Output of a DFT surrogate (not first-principles results):

crystal; space group; system; functional; remark; result
KNa3SiGe3O10; Ima2; -; ML-r2SCAN0; without LO-TO splitting; highest-frequency Γ mode without LO–TO splitting 1037 1/cm
MgMn2As2; P-3m1; -; ML-r2SCAN+rVV10; -; estimated band gap 0.72 eV
Ni4SbMoW2; Pm, monoclinic; -; ML-DFT-r2SCAN; -; estimated band gap 0.00 eV
GaP3N6; P-1, triclinic; neutral vacant phosphorus site, phosphorus-rich environment; ML-DFT-r2SCAN; -; defect formation enthalpy ΔHf 7.62 eV
amorphous Hf0.51Al0.49O1.75; -; -; ML-r2SCAN with HSE06's shift; "a learned potential made the glass; this method failed a lab check"; estimated Tauc-plot optical bandgap 5.73 eV
Sc2MoGe2; P4/mbm, tetragonal; -; ML-DFT-r2SCAN; -; compression modulus 124 GPa
BeMn2Al6O12; R-3m, rhombohedral; neutral vacant oxygen site, oxygen-rich environment; ML-r2SCAN+U; -; defect formation enthalpy ΔHf 6.75 eV
ScSe2Cl2; C2/m, monoclinic; -; ML-DFT-HSE06; -; estimated band gap 1.31 eV
HoGeF7; I-4m2, tetragonal; -; ML-DFT-HSE06; 4f levels left out; estimated band gap 8.60 eV
Cu4SnP10; R3m, rhombohedral; phosphorus-site selenium; ML-r2SCAN with HSE06 band edges; further charges may be stable; E(0/−1) - E_VBM 1.18 eV
Ti4WRu5; P4/mmm; -; ML-DFT-r2SCAN; -; Drude plasma frequency 3.96 eV
CdZnTe2; P3m1; Gd on Cd's site; ML-r2SCAN+rVV10 with HSE06 band edges; "further charges may be stable; 4f levels left out"; E(+1/0) - E_VBM 1.68 eV